Pd₁₈Sc₂Ti₂YZn (Fmmm) was studied in ML-DFT (r2SCAN), where its max. phonon frequency equals 260 cm⁻¹.